| compound | space group | case | functional | remark | transition level above valence band (+1/0) [eV] |
|---|---|---|---|---|---|
| Cd2Se3Zn | Imm2, orthorhombic | U incorporated on the Zn sublattice | ML-HSE06 hybrid DFT | further charges may be stable | 1.62 |